Machine-learning estimates for real and hypothetical materials (not first-principles results)

formula; space group; case; functional; remark; result
silver; Fm-3m; Hf at infinite dilution; ML-r2SCAN; -; solution enthalpy referenced to the pure solute element 0.55 eV
CaNiGe2O6; P6_3; -; ML-r2SCAN+U; without LO-TO splitting; highest Γ-point phonon frequency 837 cm-1
zincblende zinc polonide; -; (331) face; ML-r2SCAN; -; γ_surf 0.34 J/m^2
CaPt2SnSb; P2_1/m; -; ML-r2SCAN; -; plasma energy 4.48 eV
Li2B2GeS6; Fdd2; -; ML-r2SCAN; without LO-TO splitting; highest Γ-point phonon frequency 785 cm-1
Na in Mo at 400 K; -; -; ML-r2SCAN; -; grain-boundary segregation free energy ΔG_seg -1.24 eV
film of a-Lu0.6Nb0.4O1.9 on GaN; -; -; ML-r2SCAN with hybrid band edges; "a learned potential made the glass; this method failed a lab check"; CBO (insulator minus the semiconductor) 1.15 eV
Ag2Cd; C2/c; (100) face; ML-r2SCAN+rVV10; -; γ_surf 1.14 J/m^2
ScNiSi on top of InAlAs2(001); -; -; ML-r2SCAN; -; interfacial energy σ 0.31 J/m^2
FeZn13; C2/m; -; ML-r2SCAN; -; plasma energy 4.42 eV
LiFePd3Mg; P3m1; V(Li)^0, Li-rich; ML-r2SCAN; -; energy of formation 1.36 eV
ScGa on diamond(001); -; -; ML-r2SCAN with HSE06 band edges; this method failed a lab check; φ_Bn 3.96 eV
β-Mo2N(001) deposited on cubic BaZrO3(100), coincidence cell 4; -; -; ML-r2SCAN+rVV10 with HSE06 band edges; this method failed a lab check; φ_Bn 0.95 eV
Sc on top of AlAs(001); -; -; ML-r2SCAN; -; interfacial energy σ -1.77 J/m^2
LaAl2Ge2; I4/mmm; neutral La vacancy, La-rich; ML-LDA; -; energy of formation 2.64 eV
LiAu7; Fm-3m; (111) face; ML-RPBE; -; DFT-RPBE adsorption energy E_ads of Cl -0.51 eV